Machine-learning estimates, not calculations

ML-predicted r²SCAN+rVV10 gives TaN(11-20) (P-6m2) on FeNi3(111) a work per unit area to separate the interface into two free surfaces of 3.7 J m⁻².